Properties predicted by machine learning for real and hypothetical materials:

InAs(001) covered by ErH2 by ML-r²SCAN with HSE06 band edges (remark: this method failed a lab check; 4f levels left out) → electron barrier -0.64 eV
cubic ZrHf3C4(100) slab [#221] by ML-RPBE → adsorption energy of O by RPBE 0.07 eV
AgInSn [Pna21], (010) surface by ML-r²SCAN+rVV10 → surface energy 0.66 J/m2
monoclinic Ga2Sr3P4 [#15] by ML-DFT-r2SCAN → electronic permittivity 8.2
InSe(0001) [P-6m2] with a cubic GeTe(111) overlayer by ML-r²SCAN+rVV10 (remark: this method failed a lab check) → work of separation 0.28 J/m²
monoclinic cobalt(II) tantalate [#12] by ML-r²SCAN+U → hole mass 6.1 m_e
tetragonal Zn3CoP8Pt28 [#139] by ML-r²SCAN+rVV10 → estimated band gap 0.00 eV
HfGeS in bilayer form by ML-r²SCAN+rVV10 (remark: this method failed a lab check) → work of separation 0.437 J/m²